Hf2InY (space group P4/mmm, #123)
functional: ML-r2SCAN
permittivity at 633 nm (ε2): 21

Gd2O12Te3 (space group C2/c, #15)
functional: ML-r2SCAN
minimum lattice thermal conductivity: 1.1 W/(m K)

I3Rh (space group R-3, #148)
functional: ML-r2SCAN+rVV10 and r2SCAN
strongest infrared line: 193 cm-1

B7Ca9I2Li5O21 (space group P1, #1)
functional: ML-r2SCAN
predicted least direct gap slope with log volume: -4.9 eV

Cu(111) on CaO(001) (rock salt structure)
functional: ML-r2SCAN+rVV10
remark: this method failed a lab check
work of adhesion (at most twice the metal's surface energy): 0.9 J/m²

Ca3Co2O6 (space group C2/c, #15)
functional: ML-r2SCAN+U+rVV10
predicted least direct gap: 1.6 eV

As2BaMgPd (space group I-4m2, #119)
functional: ML-r2SCAN
Debye temperature: 246 K

I4Mn4Sb3Te8Y (space group C2/m, #12), temp. 300 K
functional: ML-r2SCAN+rVV10
lattice thermal conductivity: 0.8 W/(m K)